Surrogate-model predictions

Crystal & Space group & System & Method & Remark & Result \\
\hline
α-quartz SiO2 & - & Al_Si-Cd_Si complex & estimated HSE06 & - & binding energy (attraction positive) for Al_Si(-1) + Cd_Si(-1) → Al_Si–Cd_Si(-2) -0.36 eV \\
diamond-cubic Ge & - & complex of an In_Ge substitution and zinc on the germanium site & surrogate HSE06 & - & charge-neutral pair binding energy 0.06 eV \\
silicon & - & Sr(Si) diffusing via V(Si) carrying total charge +2 & ML-predicted HSE06 & - & migration energy 2.27 eV \\
bixbyite In2O3 & - & diffusing Se interstitials in charge state +6 & ML-r2SCAN & - & long-range migration barrier 1.9 eV \\
monoclinic HfO2 & - & P on O's site next to a vacancy of O & ML-predicted HSE06 & shallow levels aren't counted & transition level above valence band (0/-1) 4.59 eV \\
rhombohedral LiTaO3 & - & As interstitial [-1] & ML-predicted HSE06 & - & activation energy for migration 0.71 eV \\
4H-SiC & P63mc & Ge on C's site next to interstitial vanadium (V, which isn't a vacancy) & ML-predicted HSE06 & shallow levels aren't counted & transition level below conduction band (0/-1) 0.05 eV \\
CaF2 & Fm-3m & Sc substituting Ca and migrating via a Ca vacancy [-1], fluorite-type & surrogate r2SCAN & - & migration barrier 2.55 eV \\
rutile TiO2 & - & Sr-on-Ti substitution paired with F occupying one O site at nearest-neighbour distance & ML-estimated HSE06 & - & association energy for F_O(+1) + Sr_Ti(0) → F_O–Sr_Ti(+1) 0.4 eV \\
corundum (Al2O3) & - & N replacing an O atom paired with a Na atom at an interstitial site & ML-predicted HSE06 & shallow levels aren't counted & ε(0/-2) referenced to the valence band edge 8.02 eV \\
orthorhombic Si2N2O & - & C-on-N substitution next to Sb substituting for Si & ML-predicted HSE06 & - & association energy for C_N(-1) + Sb_Si(-1) → C_N–Sb_Si(-2) -0.39 eV \\
monoclinic ZrO2 & P21/c & complex of Sn on the Zr site and an extra, interstitial Mn atom & ML-predicted HSE06 & shallow levels aren't counted & transition level above valence band (0/-1) 4.13 eV \\
w-AlN & - & Mn_Al substitution paired with a Sn atom occupying an Al site & estimated HSE06 & shallow levels aren't counted & transition level above valence band (0/-2) 4.93 eV \\
C & Fd-3m & one K atom in place of a host C atom with the P-on-C substitution as its nearest neighbour & ML-predicted HSE06 & - & complex binding energy for total charge +2 -0.03 eV \\
wurtzite GaN & - & nearest-neighbor pair of W on the Ga site and Ge at a Ga site & ML-estimated HSE06 & - & binding energy (positive if they attract) (Ge_Ga(+1) + W_Ga(+1) → Ge_Ga–W_Ga(+2)) -0.4 eV \\
hexagonal BN & - & O on N's site next to Sr on B's site & ML-HSE06 & shallow levels aren't counted & distance of the +1/0 level below the conduction band 4.47 eV \\
Al & - & As on Al moving with a neighbouring V_Al, fcc & surrogate r2SCAN & - & long-range migration barrier 0.9 eV \\
rutile SnO2 & - & Nb on Sn's site next to interstitial Li & ML-estimated HSE06 & - & stabilization energy of the pair in Nb_Sn(+1) + Li_i(+1) → Nb_Sn–Li_i(+2) -0.27 eV \\
HfZrO4 & Pc & first-neighbour pair formed by Ge substituting for Zr and the Ca-on-Hf substitution, an ordered alloy & ML-HSE06 & shallow levels aren't counted & position of the -2/-4 level above the VBM 4.5 eV \\
bulk 2H-MoS2 & - & O interstitial beside substitutional Ti on the Mo sublattice & ML-HSE06 & - & binding energy (positive if they attract) (between neutral defects) 0.45 eV \\
Ga2O3 & C2/m & As migration by the vacancy mechanism, β-phase, on O's site, paired with a vacancy of O, charge -1 & ML-predicted HSE06 & - & hopping barrier for long-range diffusion 3.73 eV \\
rhombohedral perovskite LaAlO3 & - & W substituting for Al beside Sn replacing a La atom & ML-estimated HSE06 & shallow levels aren't counted & +2/+1 charge-state transition energy above the VBM 3.61 eV \\
zinc-blende GaAs & - & 1NN complex of the B-on-Ga substitution with interstitial N & ML-estimated HSE06 & shallow levels aren't counted & ε(0/-1) − E_V 0.64 eV \\
cubic aluminum arsenide & #216 & interstitial vanadium diffusion, zinc-blende, singly negative & ML-estimated DFT-HSE06 & - & migration barrier 1.33 eV \\
zinc-blende SiGe & - & bismuth substituting for germanium next to a vacancy on the germanium site, an ordered alloy & ML-predicted HSE06 & - & fixed-charge binding energy (q = +1) 0.5 eV \\
beta-Si3N4 & - & single Si vacancy immediately neighbouring one Sn atom in place of a host Si atom & ML-predicted HSE06 & - & binding energy (positive if they attract) (Fermi level at the conduction band's bottom) -1.76 eV \\
cubic Sc2O3 & Ia-3 & Li_Sc substitutional defect and P on the O sublattice on neighbouring sites & ML-estimated HSE06 & shallow levels aren't counted & energy of the +1/-1 transition above the valence band top 3.29 eV \\
zinc-blende BAs & - & nearest-neighbour pair of Nb substituting for B and an extra Cr atom between lattice sites & estimated HSE06 & - & binding energy of the neutral pair 0.82 eV \\